Surrogate-model predictions

estimated r²SCAN+rVV10 gives CoAl(110) on a Sr-terminated SrZrO3(101) substrate (remark: this method failed a lab check: a work of adhesion's change between two substrates) a work of separation of 1.24 J/m².

estimated r²SCAN+rVV10 gives an Im-3m K(100)/Fd-3m YPt2(110) stack a work of separation of 0.94 J/m².

estimated r²SCAN+rVV10 gives Be(0001) on N-ended MoN(11−20) (δ-MoN structure) (remark: this method has passed no lab check, and failed one on pairs that react) a work of separation of 2.45 J/m².

estimated r²SCAN+rVV10 gives a Pm-3m TbZn(110)/R-3c InF3(0001) stack (remark: this method failed a lab check: work of separation) a work of separation of 2.74 J/m².

estimated r²SCAN+rVV10 gives a Fd-3m NdPt2(111)/P6_3mc BeO(0001)B stack (remark: this method failed a lab check: work of separation) a work of separation of 2.54 J/m².

estimated r²SCAN+rVV10 predicts that P21/m ZrTe3(001) on Fm-3m ZrO2(110) (remark: this method failed a lab check: work of separation) has a work of separation of 0.45 J/m².

estimated r²SCAN+rVV10 gives a Cmcm Y3Ge4(001)/R-3m Y2C(0001) stack a work of separation of 2.11 J/m².

estimated r²SCAN+rVV10 predicts that P63/mmc Ti2GaC(0001) on I4/mmm Pt2Si(100) has a work of separation of 4.7 J/m².